Machine-learning estimates for known or invented materials (not simulated directly).

tetragonal Ba2LaAgHf4O12 [I4/mmm] was studied in ML-HSE06 hybrid DFT (remark: without LO-TO splitting), where its highest-frequency Γ mode without LO–TO splitting equals 821 cm^-1. tetragonal Sc10ZnSi6Ru5Rh7 [P-4m2] was studied in ML-r2SCAN meta-GGA (remark: without LO-TO splitting), where its highest-frequency Γ mode without LO–TO splitting equals 360 cm^-1. Within ML-r2SCAN+U, FeInSO6 [P42nm] (remark: without LO-TO splitting) is found to have a highest-frequency Γ mode without LO–TO splitting of 938 cm^-1. Within ML-r2SCAN meta-GGA, tetragonal Zr3GeN [P4/mbm] (remark: without LO-TO splitting) is found to have a highest-frequency Γ mode without LO–TO splitting of 537 cm^-1. orthorhombic ordered Mg0.8Hg0.2S [Cmc2_1] was studied in ML-r2SCAN+rVV10 (remark: without LO-TO splitting), where its highest-frequency Γ mode without LO–TO splitting equals 380 cm^-1. SrCaAl4O8 [Imm2] was studied in ML-r2SCAN+U (remark: without LO-TO splitting), where its highest-frequency Γ mode without LO–TO splitting equals 926 cm^-1. rhombohedral K6Mg2TaP12N25 [R3] was studied in ML-r2SCANh (remark: without LO-TO splitting), where its highest-frequency Γ mode without LO–TO splitting equals 1304 cm^-1. YGaOSe2 [Pca21] was studied in ML-r2SCAN meta-GGA (remark: without LO-TO splitting), where its highest-frequency Γ mode without LO–TO splitting equals 533 cm^-1. cubic Al2Ni3Pt3C2 [Pm-3m] was studied in ML-r2SCAN meta-GGA (remark: without LO-TO splitting), where its highest-frequency Γ mode without LO–TO splitting equals 625 cm^-1. orthorhombic Sr4La12MgFe3 [Pmm2] was studied in ML-r2SCAN meta-GGA (remark: without LO-TO splitting), where its highest-frequency Γ mode without LO–TO splitting equals 183 cm^-1. Within ML-r2SCAN meta-GGA, monoclinic KNaYNb5O15 [C2/c] (remark: without LO-TO splitting) is found to have a highest-frequency Γ mode without LO–TO splitting of 906 cm^-1. orthorhombic Na3Yb3PbF14 [Pbam] was studied in ML-r2SCAN meta-GGA (remark: without LO-TO splitting), where its highest-frequency Γ mode without LO–TO splitting equals 470 cm^-1. Pt2Al [I4/mmm] was studied in ML-r2SCAN meta-GGA (remark: without LO-TO splitting), where its highest-frequency Γ mode without LO–TO splitting equals 310 cm^-1. Within ML-GGA-PBEsol, tetragonal ZrSi2O6 [P4_2/nmc] (remark: without LO-TO splitting) is found to have a highest-frequency Γ mode without LO–TO splitting of 1087 cm^-1. monoclinic K4YLu3Mg24S32 [P2_1] was studied in ML-r2SCAN meta-GGA (remark: without LO-TO splitting), where its highest-frequency Γ mode without LO–TO splitting equals 421 cm^-1. Within ML-r2SCAN meta-GGA, orthorhombic SrVOF5 [Imm2] (remark: without LO-TO splitting) is found to have a highest-frequency Γ mode without LO–TO splitting of 1065 cm^-1. hexagonal MoOS [P6_3mc] was studied in ML-r2SCAN+rVV10 (remark: without LO-TO splitting), where its highest-frequency Γ mode without LO–TO splitting equals 642 cm^-1. triclinic NiV2Te2O10 [P-1] was studied in ML-r2SCAN+U (remark: without LO-TO splitting), where its highest-frequency Γ mode without LO–TO splitting equals 893 cm^-1. cubic YAgGe [F-43m] was studied in ML-r2SCAN meta-GGA (remark: without LO-TO splitting), where its highest-frequency Γ mode without LO–TO splitting equals 172 cm^-1. monoclinic BTmO4 [C2/m] was studied in ML-r2SCANh (remark: without LO-TO splitting), where its highest-frequency Γ mode without LO–TO splitting equals 1474 cm^-1. cubic Mg4As2Se [Fd-3m] was studied in ML-HSEsol (remark: without LO-TO splitting), where its highest-frequency Γ mode without LO–TO splitting equals 337 cm^-1. cubic Y3Bi5O12 [I-43m] was studied in ML-r2SCANh (remark: without LO-TO splitting), where its highest-frequency Γ mode without LO–TO splitting equals 658 cm^-1. Within ML-r2SCAN meta-GGA, tetragonal NaBa3SrSiS4 [I-4] (remark: without LO-TO splitting) is found to have a highest-frequency Γ mode without LO–TO splitting of 347 cm^-1. triclinic CuTa2(P2O7)2 [P-1] was studied in ML-r2SCAN meta-GGA (remark: without LO-TO splitting), where its highest-frequency Γ mode without LO–TO splitting equals 1253 cm^-1.